Estimated by a model fitted to DFT

Q: What does ML-predicted r2SCAN meta-GGA give for $\mathrm{Ru_{i}}$ migration in hafnium silicate (I4$_{1}$/amd) (zircon-type, q = 0)?
A: The migration barrier is 0.94 eV.

Task: estimate the ML-estimated r2SCAN meta-GGA result for N migration by the interstitial mechanism in ZnS (F-43m) (zinc-blende, charge 0).
Answer: migration barrier 1.52 eV

Task: estimate the ML-r2SCAN meta-GGA result for As migration by the interstitial mechanism in ZrSiO4 (I41/amd) (zircon-type, charge -1).
Answer: migration barrier 0.62 eV

Task: estimate the estimated HSE06 hybrid DFT result for carbon-vacancy-assisted migration of carbon-site arsenic in silicon carbide (P6$_{3}$mc) (4H, q = +3).
Answer: migration barrier 5.38 eV

Task: estimate the ML-r2SCAN meta-GGA result for cobalt-vacancy-assisted migration of cobalt-site barium in cobalt disilicide (Fm$\bar{3}$m) (fluorite-type).
Answer: migration barrier 2.96 eV

Task: estimate the estimated r2SCAN meta-GGA result for O migration by the vacancy mechanism in Ta (Im-3m) (bcc, on Ta's site, paired with a vacancy of Ta).
Answer: migration barrier 1.04 eV

Q: What does ML-predicted HSE06 hybrid DFT give for $\mathrm{Sb_{i}}$ migration in alumina (C2/m) (θ-phase, q = +3)?
A: The migration barrier is 1.47 eV.

Task: estimate the ML-estimated r2SCAN meta-GGA result for $\mathrm{Pd_{i}}$ migration in hafnium oxide (Pca2$_{1}$) (polar orthorhombic, q = +2).
Answer: migration barrier 2.23 eV

Q: What does ML-predicted HSE06 hybrid DFT give for $\mathrm{As_{i}}$ migration in lanthanum aluminate (R$\bar{3}$c) (rhombohedral, q = +3)?
A: The migration barrier is 1.77 eV.

Task: estimate the ML-predicted r2SCAN meta-GGA result for Co migration by the interstitial mechanism in AlAs (F-43m) (zinc-blende, charge -1).
Answer: migration barrier 0.63 eV

Task: estimate the surrogate HSE06 hybrid DFT result for Se migration by the vacancy mechanism in TiO2 (I41/amd) (anatase, on O's site, paired with a vacancy of O, charge +2).
Answer: migration barrier 2.19 eV

Q: What does estimated r2SCAN meta-GGA give for $\mathrm{Ru_{i}}$ migration in zinc oxide (q = +3)?
A: The migration barrier is 1.37 eV.

Task: estimate the ML-predicted r2SCAN meta-GGA result for $\mathrm{Cl_{i}}$ migration in silicon (q = -1).
Answer: migration barrier 1.15 eV

Q: What does surrogate r2SCAN meta-GGA give for $\mathrm{Zr_{i}}$ migration in lanthanum oxide (P$\bar{3}$m1) (hexagonal, q = +2)?
A: The migration barrier is 1.59 eV.

Task: estimate the ML-r2SCAN meta-GGA result for $\mathrm{Se_{i}}$ migration in magnesium oxide (q = 0).
Answer: migration barrier 1.03 eV

Task: estimate the ML-estimated r2SCAN meta-GGA result for $\mathrm{Ge_{i}}$ migration in scandium oxide (Ia$\bar{3}$) (bixbyite, q = +2).
Answer: migration barrier 1.46 eV

Q: What does surrogate r2SCAN meta-GGA give for $\mathrm{W_{i}}$ migration in zirconia (P4$_{2}$/nmc) (tetragonal, q = +2)?
A: The migration barrier is 2.16 eV.

Q: What does surrogate r2SCAN meta-GGA give for $\mathrm{Na_{i}}$ migration in yttrium oxide (Ia$\bar{3}$) (bixbyite, q = +1)?
A: The migration barrier is 1.36 eV.

Q: What does estimated r2SCAN meta-GGA give for Ag migration by the interstitial mechanism in SiO2 (P3221) (α-quartz, charge +2)?
A: The migration barrier is 0.17 eV.

Q: What does ML-HSE06 hybrid DFT give for $\mathrm{Sn_{i}}$ migration in disilicon dinitride oxide (Cmc2$_{1}$) (orthorhombic, q = +4)?
A: The migration barrier is 1.48 eV.

Q: What does surrogate HSE06 hybrid DFT give for $\mathrm{Mg_{i}}$ migration in tin monoxide (P4/nmm) (tetragonal, q = +2)?
A: The migration barrier is 0.66 eV.

Q: What does ML-r2SCAN meta-GGA give for Na migration by the vacancy mechanism in GaAs (F-43m) (zinc-blende, on Ga's site, paired with a vacancy of Ga, charge -5)?
A: The migration barrier is 2.11 eV.

Q: What does ML-estimated HSE06 hybrid DFT give for $\mathrm{N_{i}}$ migration in cuprous oxide (Pn$\bar{3}$m) (cuprite, q = -3)?
A: The migration barrier is 1.04 eV.

Task: estimate the ML-r2SCAN meta-GGA result for $\mathrm{Mn_{i}}$ migration in germanium dioxide (P4$_{2}$/mnm) (rutile, q = 0).
Answer: migration barrier 0.35 eV

Q: What does surrogate r2SCAN meta-GGA give for Ni migration by the vacancy mechanism in CaF2 (Fm-3m) (fluorite-type, on Ca's site, paired with a vacancy of Ca, charge -1)?
A: The migration barrier is 2.12 eV.

Task: estimate the ML-estimated r2SCAN meta-GGA result for phosphorus-vacancy-assisted migration of phosphorus-site oxygen in gallium phosphide (q = -2).
Answer: migration barrier 2.84 eV

Task: estimate the estimated r2SCAN meta-GGA result for $\mathrm{Al_{i}}$ migration in zinc telluride (q = +1).
Answer: migration barrier 1.03 eV

Q: What does ML-predicted r2SCAN meta-GGA give for tungsten-vacancy-assisted migration of tungsten-site lanthanum in tungsten?
A: The migration barrier is 2.21 eV.

Q: What does ML-estimated r2SCAN meta-GGA give for Ga migration by the vacancy mechanism in TiC (Fm-3m) (rock-salt, on C's site, paired with a vacancy of C)?
A: The migration barrier is 4.55 eV.

Q: What does ML-predicted r2SCAN meta-GGA give for $\mathrm{Ni_{i}}$ migration in strontium titanate (I4/mcm) (tetragonal, q = +2)?
A: The migration barrier is 1.97 eV.

Q: What does ML-estimated r2SCAN meta-GGA give for $\mathrm{C_{i}}$ migration in beryllium oxide (P6$_{3}$mc) (wurtzite, q = 0)?
A: The migration barrier is 1.57 eV.

Q: What does surrogate r2SCAN meta-GGA give for gallium-vacancy-assisted migration of gallium-site titanium in gallium antimonide (q = -2)?
A: The migration barrier is 1.78 eV.